Surrogate-model predictions

Formula & Space group & System & Functional & Migration barrier [eV] \\
\hline
bixbyite In$_2$O$_3$ & Ia$\bar{3}$ & Bi interstitial migration, +3 charge state & ML-predicted r2SCAN & 1.79 \\
GeO2 & P42/mnm & Se migration by the interstitial mechanism, rutile, charge +2 & surrogate r2SCAN & 1.15 \\
ZnSe & F-43m & W migration by the vacancy mechanism, zinc-blende, on Zn's site, paired with a vacancy of Zn, charge -3 & estimated r2SCAN & 1.67 \\
tetragonal SnO & P4/nmm & Ta interstitial migration, neutral & surrogate r2SCAN & 1.17 \\
wurtzite ZnO & P6$_3$mc & In interstitial migration, +3 charge state & ML-HSE06 & 1.17 \\
hexagonal La$_2$O$_3$ & P$\bar{3}$m1 & Si interstitial migration, +2 charge state & ML-estimated HSE06 & 1.51 \\
wurtzite AlN & P6$_3$mc & Fe interstitial migration, +3 charge state & estimated r2SCAN & 2.08 \\
orthorhombic YF$_3$ & Pnma & Te–vacancy pair moving on the F sublattice, +2 charge state & ML-HSE06 & 1.82 \\
zinc-blende CdTe & F$\bar{4}$3m & Y interstitial migration, +3 charge state & ML-predicted HSE06 & 1.05 \\
zinc-blende InP & F$\bar{4}$3m & Ru interstitial migration, +2 charge state & ML-estimated r2SCAN & 1.29 \\
C & Fd-3m & Se migration by the vacancy mechanism, diamond-cubic, on C's site, paired with a vacancy of C, charge +1 & ML-r2SCAN & 8.83 \\
rhombohedral YOF & R$\bar{3}$m & S interstitial migration, neutral & surrogate r2SCAN & 1.05 \\
cuprite Cu$_2$O & Pn$\bar{3}$m & Fe interstitial migration, +2 charge state & ML-predicted r2SCAN & 0.62 \\
bixbyite Sc$_2$O$_3$ & Ia$\bar{3}$ & Pd interstitial migration, +1 charge state & estimated r2SCAN & 1.12 \\
fcc Au & Fm$\bar{3}$m & Ge–vacancy pair moving on the Au sublattice & surrogate r2SCAN & 0.54 \\
fcc Ir & Fm$\bar{3}$m & B interstitial migration & ML-estimated r2SCAN & 1.27 \\